Estimates for ideal, clean interfaces

[estimated r2SCAN+rVV10] F-43m InAs(111)A/R-3m GeSb2Te4(0001): interfacial work of separation = 0.37 J/m2
[estimated r2SCAN+rVV10] Pm-3m TbMg(100)/Pm-3m ZrRu(100): interfacial work of separation = 3.71 J/m2
[estimated r2SCAN+rVV10] I4/mmm Pa(101)/Fd-3m LiGa(100): interfacial work of separation = 2.73 J/m2
[estimated r2SCAN+rVV10] Im-3m W(100)/Pnma Pt2Ge3(201): interfacial work of separation = 4.21 J/m2
[estimated r2SCAN+rVV10] Imma BaAg2(011)/Pm-3m TmTl(111): interfacial work of separation = 1.36 J/m2
[estimated r2SCAN+rVV10] P6/mmm HfB2(0001) on I4/mcm CoSn2(100): interfacial work of separation = 3.04 J/m2
[estimated r2SCAN+rVV10] P6/mmm ScB2(10-11)/Pnma TiSi(110): interfacial work of separation = 2.56 J/m2
[estimated r2SCAN+rVV10] Pt(001)/Mg-terminated KMgF3(001) interface (remark: this method failed a lab check: a work of adhesion's change between two substrates): interfacial work of separation = 0.55 J/m2
[estimated r2SCAN+rVV10] Pm-3m ScPd3(111)/I4/mcm Ta2B(211): interfacial work of separation = 3.98 J/m2
[estimated r2SCAN+rVV10] Fm-3m Cu(110)/R-3m CsICl2(11-20) (remark: this method failed a lab check: work of separation): interfacial work of separation = 1.47 J/m2
[estimated r2SCAN+rVV10] Fm-3m Cu(111)/Pm-3m Fe4N(100): interfacial work of separation = 3.55 J/m2
[estimated r2SCAN+rVV10] Im-3m Fe(110)/Pnma Cr3C2(100): interfacial work of separation = 5.04 J/m2
[estimated r2SCAN+rVV10] Tl(0001)/LiGaO2(010) interface (remark: this method failed a lab check: a work of adhesion's change between two substrates): interfacial work of separation = 0.57 J/m2
[estimated r2SCAN+rVV10] Pm-3n V3Sb(110)/P4132 Mo3Al2C(110): interfacial work of separation = 5.74 J/m2
[estimated r2SCAN+rVV10] Pnma IrGe(001) on P63mc CuI(10-10) (remark: this method failed a lab check: work of separation): interfacial work of separation = 0.97 J/m2
[estimated r2SCAN+rVV10] I4/mcm KInTe2(100)/P-3m1 Ge2Sb2Te5(0001): interfacial work of separation = 0.24 J/m2
[estimated r2SCAN+rVV10] P4/mbm V3B2(110)/P4/nmm BiOBr(001) (remark: this method failed a lab check: work of separation): interfacial work of separation = 0.94 J/m2
[estimated r2SCAN+rVV10] P4/mmm TaRu(101) on Pnma LaCrO3(001) (remark: this method failed a lab check: work of separation): interfacial work of separation = 3.57 J/m2
[estimated r2SCAN+rVV10] Pbcn W2C(010)/I4/mcm Mo5Si3(101): interfacial work of separation = 5.33 J/m2
[estimated r2SCAN+rVV10] P63/mmc NiSb(0001)/P42/mnm MnF2(100) (remark: this method failed a lab check: work of separation): interfacial work of separation = 0.86 J/m2
[estimated r2SCAN+rVV10] Im-3m Na(110) on P63/mmc MoTe2(0001) (remark: this method failed a lab check: work of separation): interfacial work of separation = 0.58 J/m2
[estimated r2SCAN+rVV10] Fm-3m Pt(111) on Fm-3m CaF2(111) (remark: this method failed a lab check: work of separation): interfacial work of separation = 0.52 J/m2
[estimated r2SCAN+rVV10] Pm-3m SrZrO3(100) on I-4 ZnAl2Te4(100): interfacial work of separation = 0.39 J/m2
[estimated r2SCAN+rVV10] Fddd TiSi2(111)/Cmcm HfGe2(001): interfacial work of separation = 1.85 J/m2
[estimated r2SCAN+rVV10] Pnma Nb2C(100)/Fm-3m VH2(111): interfacial work of separation = 2.69 J/m2
[estimated r2SCAN+rVV10] Pnma Sn2S3(001)/P42/mnm SnO2(110): interfacial work of separation = 0.5 J/m2
[estimated r2SCAN+rVV10] Pm-3m LaPb3(100) on Pnma MoGe2(101): interfacial work of separation = 2.19 J/m2
[estimated r2SCAN+rVV10] Pnma Ni2Si(001)/I-4 Zr3Te(101): interfacial work of separation = 3.36 J/m2
[estimated r2SCAN+rVV10] P63/mmc SrCuAs(10-10)/Imma BaPbO3(100): interfacial work of separation = 1.56 J/m2
[estimated r2SCAN+rVV10] Sn(100) on Ta2O5(111) (B-type pentoxide structure) (remark: this method failed a lab check: a work of adhesion's change between two substrates): interfacial work of separation = 0.46 J/m2
[estimated r2SCAN+rVV10] P63/mmc Hf(0001) on P4/nmm NdOCl(001) (remark: this method failed a lab check: work of separation): interfacial work of separation = 0.88 J/m2
[estimated r2SCAN+rVV10] Pm-3m HfIr3(111)/Fd-3m YPt2(111): interfacial work of separation = 4.28 J/m2